Task: estimate the ML-r2SCAN result for monoclinic SbAsO5 (Cm).
Answer: isotope-pure κph at T = 300 K, averaged over directions (BTE, r2SCAN) 8.4 W/(m K)

Q: What does ML-r2SCAN+rVV10 give for HgSc2Te4 (R-3m) (at 300 K)?
A: The phonon thermal conductivity of the isotopically pure crystal is 1.92 W/(m K).